# Machine-learning estimates for real and hypothetical materials

With ML-HSE06 + spin-orbit coupling, we obtain for In0.5Ga0.5As0.6875Sb0.3125/Al0.5Ga0.5As0.25Sb0.75 on InP(110) (remark: this method failed a lab check) an electron barrier from the first layer into the second of 0.67 eV.

Calculations on a cubic ScAl3(110)/trigonal La2O2Se(0001) Schottky contact with ML-r²SCAN+rVV10 with HSE06 band edges (remark: this method failed a lab check) yield an electron barrier of 0.70 eV.

With ML-DFT (r2SCAN), we obtain for a (10-11)-oriented surface of K3Nb3O6(AlO3)2 (P-62m) (from the bulk band edges) an ionization potential of 5.88 eV.

With ML-DFT (r2SCAN), we obtain for ordered Mg0.5Zn0.5Se (P-31m) a bulk modulus of 59 GPa.

Calculations on amorphous 48.1Al2O3–32.6SiO2–10.4HfO2–8.9ZrO2 (mol%) with ML-r²SCAN+rVV10 (remark: a learned potential made the glass) yield a density of 3.66 g/cm³.

With ML-DFT (r2SCAN), we obtain for GeMnGa6 (P21212) a plasma frequency of 3.47 eV.

With ML-HSE06 + spin-orbit coupling, we obtain for the AlSb0.5As0.5–Ga0.4375Al0.5625Sb heterointerface (substrate: GaSb(001)) (remark: this method failed a lab check) an electron barrier from the first layer into the second of 0.33 eV.

Calculations on amorphous As31Si15Se54 with ML-hybrid DFT (HSE06) (remark: a learned potential made the glass) yield an estimated gap without tail states of 2.43 eV.